{"formula": "monolayer α-In2Se3 (octahedral In down) on Ti(11-20)", "xc": "ML-r2SCAN+rVV10", "work of adhesion W_adh for rigid separation [J/m^2]": 6.62}
{"formula": "monolayer MoS2 on PtTe", "xc": "ML-r2SCAN+rVV10", "work of adhesion W_adh for rigid separation [J/m^2]": 0.33}
{"formula": "monolayer α-In2Se3 (octahedral In down) on NbN(100)", "xc": "ML-r2SCAN+rVV10", "work of adhesion W_adh for rigid separation [J/m^2]": 1.88}
{"formula": "TiTe₂ contact to SnSe monolayer", "xc": "ML-r2SCAN+rVV10", "work of adhesion W_adh for rigid separation [J/m^2]": 0.36}
{"formula": "Ta₂Se contact to PdSe₂ monolayer", "xc": "ML-r2SCAN+rVV10", "work of adhesion W_adh for rigid separation [J/m^2]": 0.37}
{"formula": "In(001) contact to BiOCl monolayer", "xc": "ML-r2SCAN+rVV10", "work of adhesion W_adh for rigid separation [J/m^2]": 0.27}
{"formula": "ZrSiS contact to InSe monolayer", "xc": "ML-r2SCAN+rVV10", "work of adhesion W_adh for rigid separation [J/m^2]": 0.30}
{"formula": "monolayer WSe2 on Ni(111)", "xc": "ML-r2SCAN+rVV10", "work of adhesion W_adh for rigid separation [J/m^2]": 1.07}
{"formula": "NbC(100) contact to BiOBr monolayer", "xc": "ML-r2SCAN+rVV10", "work of adhesion W_adh for rigid separation [J/m^2]": 0.45}
{"formula": "monolayer ZrS3 on MoSi2(110)", "xc": "ML-r2SCAN+rVV10", "work of adhesion W_adh for rigid separation [J/m^2]": 1.48}
{"formula": "NiSi₂(110) contact to h-BN monolayer", "xc": "ML-r2SCAN+rVV10", "work of adhesion W_adh for rigid separation [J/m^2]": 0.32}
{"formula": "Bi(011̄2) contact to SnSe₂ monolayer", "xc": "ML-r2SCAN+rVV10", "work of adhesion W_adh for rigid separation [J/m^2]": 0.41}